Machine-learning estimates, not calculations

ML-r²SCAN+rVV10 predicts that tetragonal AlInP2 (100) [zincblende (110)] on cubic Na2S (111) has a work of separation W_sep of 0.42 J/m².
ML-r²SCAN+rVV10 gives tetragonal Zr3Te (110) on cubic Fe (110) a work of separation W_sep of 3.98 J/m².
ML-r²SCAN+rVV10 gives tetragonal Co2B (101) on fluorite CaF2 (110) (remark: this method failed a lab check: work of separation) a work of separation W_sep of 1.06 J/m².
ML-r²SCAN+rVV10 predicts that trigonal MgBr2 (0001) on rhombohedral RbSmS2 (10-14) has a work of separation W_sep of 0.21 J/m².
ML-r²SCAN+rVV10 predicts that I4/mmm KrF2(101) on P-3m1 Hf2N2S(01-11) has a work of separation W_sep of 1.77 J/m².
ML-r²SCAN+rVV10 gives Re (0001) bonded to Al2O3 (11−20) (corundum type) (remark: this method failed a lab check: a work of adhesion's change between two substrates) a work of separation W_sep of 1.59 J/m².
ML-r²SCAN+rVV10 gives cubic LaSn3 (111) on orthorhombic Ag2GeS3 (010) (remark: this method failed a lab check: work of separation) a work of separation W_sep of 1.03 J/m².
ML-r²SCAN+rVV10 gives mullite-type Bi2Al4O9 (010) on perovskite KMgH3 (110) a work of separation W_sep of 0.58 J/m².
ML-r²SCAN+rVV10 predicts that hexagonal MoTe2 (0001) on rhombohedral ZnPdF6 (0001) has a work of separation W_sep of 0.53 J/m².
ML-r²SCAN+rVV10 predicts that Fd-3m MgCu2(100) on Fm-3m BaSe(100) (remark: this method failed a lab check: work of separation) has a work of separation W_sep of 1.17 J/m².
ML-r²SCAN+rVV10 gives Fm-3m Ni(111) on Fm-3m PbF2(111) (remark: this method failed a lab check: work of separation) a work of separation W_sep of 0.95 J/m².
ML-r²SCAN+rVV10 gives rock-salt ErAs (100) on cubic HfN (100) a work of separation W_sep of 1.52 J/m².
ML-r²SCAN+rVV10 gives MAX-phase Ti2GaN (0001) on hexagonal Sr (0001) a work of separation W_sep of 2.1 J/m².
ML-r²SCAN+rVV10 gives P42/mnm RuO2(101) on Im-3m Nb(110) a work of separation W_sep of 4.99 J/m².
ML-r²SCAN+rVV10 gives SiO2 (110) [I-42d] on rhombohedral RbTmO2 (10-14) a work of separation W_sep of 1.62 J/m².
ML-r²SCAN+rVV10 gives hexagonal CuS (0001) on trigonal Ag2BaS2 (0001) (remark: this method failed a lab check: work of separation) a work of separation W_sep of 0.86 J/m².
ML-r²SCAN+rVV10 predicts that P-3m1 ZrTe2(0001) on F-43m ZnS(110) (remark: this method failed a lab check: work of separation) has a work of separation W_sep of 0.21 J/m².
ML-r²SCAN+rVV10 gives Pm-3m SrHg(100) on P63/mmc Mg(0001) a work of separation W_sep of 1.49 J/m².
ML-r²SCAN+rVV10 predicts that tetragonal TiAl3 (101) on rhombohedral Y2C (0001) has a work of separation W_sep of 2.45 J/m².
ML-r²SCAN+rVV10 gives Fm-3m Ca(100) on Cmc21 Ge2ON2(110) (remark: this method failed a lab check: work of separation) a work of separation W_sep of 3.05 J/m².
ML-r²SCAN+rVV10 gives Fd-3m LaRu2(110) on Amm2 La4O4Se3(110) (remark: this method failed a lab check: work of separation) a work of separation W_sep of 2.39 J/m².
ML-r²SCAN+rVV10 gives Pnma NiSi(001) on Pnma Co2Si(001) a work of separation W_sep of 3.93 J/m².
ML-r²SCAN+rVV10 gives TiSi2-type RuAl2 (001) on tetragonal InGaP2 (001) [zincblende (100)] a work of separation W_sep of 1.87 J/m².
ML-r²SCAN+rVV10 gives tetragonal PdHg (110) on orthorhombic Cs2P3 (111) (remark: this method failed a lab check: work of separation) a work of separation W_sep of 0.63 J/m².
ML-r²SCAN+rVV10 gives hexagonal WC (11-20) on tetragonal NbTe4 (100) a work of separation W_sep of 1.55 J/m².
ML-r²SCAN+rVV10 gives Im-3m W(100) on P63mc ZnO(10-10) (remark: this method failed a lab check: work of separation) a work of separation W_sep of 2.74 J/m².
ML-r²SCAN+rVV10 predicts that CsCl-type ThTe (111) on orthorhombic Cu2GeTe3 (121) has a work of separation W_sep of 2.88 J/m².
ML-r²SCAN+rVV10 gives tetragonal V8N (110) on fcc Au (110) a work of separation W_sep of 4.51 J/m².
ML-r²SCAN+rVV10 predicts that AuCu3-type TmIn3 (110) on fluorite-type NiSi2 (110) has a work of separation W_sep of 1.93 J/m².
ML-r²SCAN+rVV10 predicts that tetragonal Nb3Si (100) on tetragonal ZrO2 (001) (remark: this method failed a lab check: work of separation) has a work of separation W_sep of 2.28 J/m².
ML-r²SCAN+rVV10 gives cubic BaSnO3 (100) on tetragonal Pr2O2Te (103) a work of separation W_sep of 1.55 J/m².
ML-r²SCAN+rVV10 predicts that orthorhombic Cu3Ge (100) on hexagonal Pt2Ge (10-10) has a work of separation W_sep of 2.86 J/m².